formula & space group & functional & remark & result \\
\hline
Sr$_{3}$As$_{14}$ & Pa$\bar{3}$, cubic & ML-r²SCAN & - & effective mass of holes 2.43 m_0 \\
HfSiO$_{4}$ with an Y$_{3}$Co overlayer & - & ML-r²SCAN & a learned potential made the glass & unrelaxed work of separation 2.94 J/m² \\